{"compound": "interface of In₀.₆₈₇₅Ga₀.₃₁₂₅As₀.₆₈₇₅P₀.₃₁₂₅ with ZnSSe (Se fraction 0.75), pseudomorphic on InP(001)", "method": "ML-HSE06 with spin–orbit coupling", "remark": "this method failed a lab check", "ΔE_v (first layer relative to the second layer) [eV]": 0.64}
{"compound": "K3B6O10Br", "space_group": "R3m", "system": "(10-11) surface", "method": "ML-r2SCAN+rVV10", "ionization potential [eV]": 5.22}
{"compound": "crystalline CaBi/amorphous HfO₂ gate stack", "method": "ML-r2SCAN meta-GGA", "remark": "a learned potential made the glass; this method failed a lab check", "metal gate effective work function [eV]": 3.53}
{"compound": "orthorhombic AlLiFr₂P₂", "space_group": "Ibam", "method": "ML-r2SCAN+rVV10", "shear modulus μ [GPa]": 16.2}
{"compound": "Hf₃Al/amorphous SiO₂ gate stack", "method": "ML-r2SCAN meta-GGA", "remark": "a learned potential made the glass; this method failed a lab check", "metal gate effective work function [eV]": 3.82}
{"compound": "monoclinic MnMoO₅P", "space_group": "C2/c", "method": "ML-r2SCAN, quasi-harmonic to first order", "r2SCAN-calculated average linear thermal expansivity at T = 300 K [10⁻⁶/K]": 5.7}
{"compound": "orthorhombic Pt₄Ir₈Sn₃₉Mg₃Sr₆", "space_group": "Pmc2₁", "system": "single Sn ↔ Sr site swap, charge: 0", "method": "ML-r2SCAN meta-GGA", "formation energy of a pair of neighbouring anti-site defects [eV]": 1.19}
{"compound": "BaZnOSe", "space_group": "Cmc21", "method": "ML-r2SCAN meta-GGA", "hole eff. mass [m0]": 0.92}
{"compound": "Mo(110) on top of TiO2-terminated SrTiO₃(001)", "method": "ML-r2SCAN+rVV10 with HSE06 band edges", "n-type SBH [eV]": 0.12}
{"compound": "monolayer GaSe on W(110)", "method": "ML-r2SCAN+rVV10 with HSE06 band edges", "remark": "this method failed a lab check", "n-type SBH [eV]": 1.14}
{"compound": "amorphous Al61Hf26Si13 oxide", "method": "ML-r2SCAN meta-GGA", "remark": "a learned potential made the glass", "dielectric constant κ (static)": 10.4}
{"compound": "interface of Ba₀.₅Sr₀.₅Zr₀.₂₅Sn₀.₇₅O₃ with KTaO₃, pseudomorphic on LaAl₀.₅Lu₀.₅O₃(001)", "method": "an ML model of a dielectric-dependent hybrid with spin–orbit coupling", "remark": "this method failed a lab check", "ΔE_v (first layer relative to the second layer) [eV]": -0.35}
{"compound": "cubic Fe₁₈GaZn₂Sc₃₆", "space_group": "Im3̄", "method": "ML-DFT (PBEsol)", "bulk elastic modulus [GPa]": 87}
{"compound": "orthorhombic ScSbS₃", "space_group": "Pnma", "system": "antimony on the sulfur site", "method": "ML-HSE06 hybrid DFT", "remark": "further charges may be stable", "(-1/0) acceptor level above the valence band [eV]": 0.96}
{"compound": "orthorhombic Nb₂SbO₇F", "space_group": "Cmmm", "method": "ML-DFT (PBEsol)", "shear modulus μ [GPa]": 108}
{"compound": "trigonal Mn₃Zr₂HfB₁₂(0001) slab", "space_group": "P3̄m1", "method": "an ML model of the study of adsorption in HSE06+D4 (starting from r2SCAN's structures)", "H* adsorption energy ΔE_ads (hybrid DFT, HSE06+D4) [eV]": -0.60}